Surrogate-model predictions

formula, functional, remark, W_sep [J/m^2]
Zr₃Ge (100)/niobium gallium carbide (0001) stack, surrogate r2SCAN+rVV10, -, 3.8
silver (110)/Sr₄P₂O (001) stack, surrogate r2SCAN+rVV10, this method failed a lab check: work of separation, 1.1